Rough figures, taken from calculations and perturbed at random

With approximate HSE06, we obtain for a single In atom replacing Hf as a nearest neighbour of Nb occupying one Hf site in monoclinic HfO2 [P21/c] a binding energy (attraction positive) for In_Hf(-1) + Nb_Hf(-1) → In_Hf–Nb_Hf(-2) of -0.48 eV.